{"compound": "Ir host with Se solute at T = 750 K", "method": "ML-r2SCAN", "grain boundary segregation free energy [eV]": -1.37}
{"compound": "rhombohedral Ca2LaNbO6", "space_group": "R3, no. 146", "system": "Zr dopant on a La site (ZrLa), in the growth limit that most favours this defect", "method": "ML-r²SCAN with HSE06 band edges", "remark": "further charges may be stable", "formation energy with the Fermi level at midgap [eV]": -0.87}